{"formula": "FePd2O5", "sg": "#15", "xc": "ML-r2SCAN+U", "largest sphere-integrated spin magnetic moment [μ_B]": 3.7}
{"formula": "CaMgPt2Si2", "sg": "#164", "xc": "ML-DFT (r2SCAN)", "elastic tensor component C33 [GPa]": 112}
{"formula": "ZnMnTi2O6", "sg": "#146", "xc": "ML-r2SCAN+U", "splitting between the top valence band and the next same-spin band [eV]": 0.01}
{"formula": "Ti(CN2)2", "sg": "Pbcn", "xc": "ML-DFT (r2SCAN)", "splitting of the top two valence bands [eV]": 0.01}
{"formula": "InAuCd2", "sg": "#225", "xc": "ML-DFT (r2SCAN)", "E [GPa]": 28}
{"formula": "Ca2ScIn2Ge3Pd5", "sg": "P-4m2", "xc": "ML-DFT (r2SCAN)", "interband imaginary permittivity ε″ at 3 eV": 9}
{"formula": "AgMg2InS4", "sg": "#8", "xc": "ML-r2SCAN+rVV10 and r2SCAN", "frequency ω of the strongest infrared-active mode [1/cm]": 314}
{"formula": "InGeAs", "sg": "#44", "xc": "ML-r2SCAN+rVV10", "splitting between the lowest and second-lowest conduction bands [eV]": 1.0}